tetragonal LaRh2Ge2 (P4/nmm) / ML-DFT-r2SCAN / elastic constant (C12): 100 GPa
orthorhombic Ti4InTe3 (Cmmm) / ML-r2SCAN+rVV10 / elastic constant (C12): 40 GPa
hexagonal Y3AuAl3Sn2 (P-62m) / ML-DFT-r2SCAN / elastic constant (C12): 64 GPa
monoclinic MgNi2B2 (C2/c) / ML-DFT-r2SCAN / elastic constant (C12): 117 GPa
cubic Ga2S3 (Fd-3m) / ML-DFT-r2SCAN / elastic constant (C12): 67 GPa
Cs2MnU3O11 (R-3c) / ML-r2SCAN+U / elastic constant (C12): 69 GPa
Y2SiO4(CO3) (P-1) / ML-DFT-r2SCAN / elastic constant (C12): 91 GPa
tetragonal Sr2MgPd4Al3 (P-4m2) / ML-DFT-r2SCAN / elastic constant (C12): 50 GPa
orthorhombic CaSnGa2 (Pbam) / ML-DFT-r2SCAN / elastic constant (C12): 36 GPa
monoclinic HfTi4Ir (C2/m) / ML-DFT-r2SCAN / elastic constant (C12): 96 GPa
rhombohedral LaV6Sb3O24 (R3) / ML-r2SCAN+U / elastic constant (C12): 15 GPa
trigonal MgIn2Ni2Sn3Pd (P3m1) / ML-DFT-r2SCAN / elastic constant (C12): 67 GPa